# ML estimates for real and hypothetical materials

ML-r²SCAN+rVV10 gives melt-quenched amorphous Si₇C₈₃N₁₀ (density 2.196 g/cm³) (remark: a learned potential made the glass) a modulus of elasticity in tension of 221 GPa.
ML-HSE predicts that C₁₇H₁₈O₄S (space group P2₁) has an optical permittivity ε_opt of 2.72.
ML-r²SCAN predicts that HoOF (space group R-3m) (remark: 4f levels left out) has a predicted E_g of 5.65 eV.
ML-r²SCAN+rVV10 predicts that TlScTe₂ (space group Imm2) (at 300 K) has a lattice thermal conductivity κ_pure of isotopically pure material of 0.87 W m-1 K-1.